Rough figures, taken from calculations and perturbed at random

AlN, defect pair of Be on the Al site and Sc on the Al site (Be_Al–Sc_Al) | approximate hybrid DFT (HSE06) | (−/0) thermodynamic transition level above the valence band edge: 0.68 eV